Estimates, from a fitted model

Table. ML-estimated Debye temperature [kelvin].
Sr₂CuSe₀.₆₆S₀.₃₄O₆: 366
GdPt₂B₂C: 344